Properties predicted by machine learning (not first-principles results):

With ML-r2SCAN, we obtain for the neutral V_Ga defect in Ga₇Cu₁₂La₂ (P3̄) (in the gallium-rich limit) a formation energy of 1.3 eV.
With ML-r2SCAN, we obtain for a neutral Sc vacancy in Sc3Mn5ZnIn9Rh6 (R3m) (Sc-rich) a formation energy of 2.1 eV.
With ML-r²SCAN+rVV10, we obtain for the neutral V_Nb defect in Nb₂Te₃ (C2/m) (in the niobium-rich limit) a formation energy of 1.6 eV.
With ML-r2SCAN, we obtain for the neutral V_N defect in ordered Ga₀.₆Al₀.₄N (C2) (in the nitrogen-rich limit) a formation energy of 4.5 eV.
With ML-r²SCAN+rVV10, we obtain for the neutral V_Br defect in AgBiCa₂AsBr₅ (R3̄m) (in the bromine-rich limit) a formation energy of 3.0 eV.
Calculations on the neutral V_La defect in Ir₃Ni₁₁MgLa₇ (I4̄) (in the lanthanum-rich limit) with ML-r2SCAN yield a formation energy of 2.5 eV.
Calculations on the neutral V_Si defect in Sr₄Ge₃Si₁₆B₄ (P4̄3n) (in the silicon-rich limit) with ML-r2SCAN yield a formation energy of 1.8 eV.
With ML-r2SCAN, we obtain for the neutral V_O defect in IrNaO₄ (I4₁/a) (in the oxygen-rich limit) a formation energy of 0.7 eV.